Task: estimate the ML-r2SCAN result for the In–Si antisite pair in InSi (space group P2₁3, #198) (charge: 0).
Answer: formation energy of a close antisite pair 0.8 eV

Q: What does ML-r2SCAN give for the Al–B antisite pair in B₃AlO₆ (space group R3̄, #148) (charge: 0)?
A: The formation energy of a close antisite pair is 2.7 eV.

Q: What does ML-r2SCAN give for the Ga–Mn antisite pair in YMn₂Ga₂ (space group I4/mmm, #139) (charge: 0)?
A: The formation energy of a close antisite pair is 1.1 eV.

Q: What does ML-r2SCAN give for the Ge–Rh antisite pair in LaRhGe₂ (space group P4mm, #99) (charge: 0)?
A: The formation energy of a close antisite pair is 1.2 eV.